Within ML-r2SCAN+rVV10, without spin-orbit coupling, averaged at 300 K, over all directions, PbMg8Si7F48 [P1] is found to have an average hole effective mass of 30.7 m_0. MgBeTe2 [I-42d] was studied in ML-HSEsol (remark: without LO-TO splitting), where its highest optical phonon frequency at Γ equals 452 1/cm.